# Output of a DFT surrogate for materials that may not exist (not simulated directly)

Compound, Method, Remark, Unrelaxed work of separation [J/m²]
a-ZrO2 with a MoTl overlayer, ML-DFT (r2SCAN), a learned potential made the glass, 0.6
N3La on amorphous HfO2, ML-DFT (r2SCAN), a learned potential made the glass, 2.1